ML-r2SCAN meta-GGA gives tetragonal Ni$_8$Ge (nickel germanide) (space group I4/mmm, No. 139) an ω$_p$ of 5.3 eV.
an ML model of the study of adsorption in HSE06 (starting from r2SCAN's structures) gives the (031) surface plane of orthorhombic YHf$_4$TaO$_{12}$ (yttrium hafnium tantalum oxide) (space group P2$_1$2$_1$2, No. 18) a HSE06-calculated hydrogen adsorption energy ΔE_H of 0.6 eV.
ML-r2SCAN meta-GGA gives Lu2(C2O4)(HPO3)2·4H2O (space group P-1) an E$_f$ of -1.8 eV atom⁻¹.
ML-r2SCAN meta-GGA gives Ta$_3$Y/amorphous SiO$_2$ (remark: a learned potential made the glass) an unrelaxed work of separation of 2.7 J/m2.
ML-r2SCAN meta-GGA gives rhombohedral Sr$_8$ZnN$_4$ (strontium zinc nitride) (space group R-3m, No. 166) an electron-phonon resistivity at 300 K of 66 uOhm cm.
ML-r2SCAN meta-GGA predicts that rhombohedral ordered Ba$_{0.6}$Ca$_{0.4}$O (space group R3m, No. 160) (at 300 K) has a lattice contribution to thermal conductivity in the isotopically pure limit of 2.1 W/(m·K).
ML-r2SCAN meta-GGA gives the (111) surface plane of cubic Ti$_6$PdPtRh$_4$ intermetallic (space group P-43m, No. 215) a γ$_{surf}$ of 1.9 J/m2.
ML-r2SCAN+rVV10 gives Pd(111) (Fm-3m) deposited on BaTiO$_3$(100) (Amm2) (remark: this method failed a lab check) an ideal work of separation of 1.5 J/m2.
ML-r2SCAN meta-GGA gives Mo3Pt on amorphous HfO2 with 2 O/nm² between them (remark: a learned potential made the glass; this method failed a lab check) a Φ$_m$,eff of 4.3 eV.
ML-r2SCAN+rVV10 predicts that TeH36C29S2O8 (space group Cc) has an electron band mass of 12 m_e.
ML-r2SCAN+rVV10 gives orthorhombic Zr$_6$AuC$_4$ (zirconium gold carbide) (space group Cmcm, No. 63) a shear modulus of elasticity of 115 GPa.
ML-r2SCAN meta-GGA gives S solute in Au at 500 K a Gibbs energy of GB segregation of -0.7 eV.
ML-r2SCAN+rVV10 gives P63/mmc Ru(0001) on C2/m In2Si2O7(010) (remark: this method failed a lab check) an ideal work of separation of 1.9 J/m2.
ML-r2SCAN meta-GGA gives the (112) surface plane of tetragonal Ga$_5$InSi (gallium indium silicide) (space group P4/mmm, No. 123) an E$_{ads}$ of NH$_3$ (r2SCAN) of -0.6 eV.
ML-r2SCAN meta-GGA gives Be solute in Ti at 750 K a Gibbs energy of GB segregation of -0.4 eV.
ML-RPBE predicts that the (10-3) surface plane of monoclinic CaAgGe$_2$ (calcium silver germanide) (space group P2$_1$/m, No. 11) has an adsorption energy of atomic carbon at the GGA-RPBE level of 3.5 eV.